Approximate values from a learned model for materials that may not exist:

With ML-r2SCAN, we obtain for Ru3Zn in P63/mmc, No. 194 an elastic stiffness constant C11 of 408 GPa.

Calculations on Cl6CsInTl2 in R-3, No. 148 with ML-HSE06 yield a predicted direct gap E_g^dir of 4.85 eV.